Predictions of a model fitted to DFT for possibly hypothetical materials (not calculations)

Sm₂Rh₇B₃ (#38) / ML-r2SCAN / ωp 3.33 eV
Si₀.₆₅₆₂₅Ge₀.₃₁₂₅Sn₀.₀₃₁₂₅–Si heterointerface on a (001) ZnS₀.₄₃₇₅Te₀.₅₆₂₅ substrate / ML-HSE06+SOC (remark: this method failed a lab check) / VBO (Si₀.₆₅₆₂₅Ge₀.₃₁₂₅Sn₀.₀₃₁₂₅ − Si) 0.19 eV